Machine-learning estimates, not calculations

When Pt_{C}-Ga_{Si} in 4H-silicon carbide is calculated with ML-predicted HSE06 (remark: shallow levels aren't counted), the transition level above valence band (+3/+1) is 0.52 eV. We ran surrogate HSE06 on Na_{i}-K_{i} in monoclinic hafnium oxide (remark: shallow levels aren't counted) and found that its transition level above valence band (+2/0) is 5.16 eV. We ran ML-HSE06 on Cl_{i}-Hf_{Zr} in m-zirconia (remark: shallow levels aren't counted) and found that its transition level above valence band (+1/0) is 2.38 eV. We ran surrogate HSE06 on Zn on Si's site next to interstitial Li in alpha-quartz SiO2 (P3221) (remark: shallow levels aren't counted) and found that its transition level above valence band (+1/0) is 0.68 eV.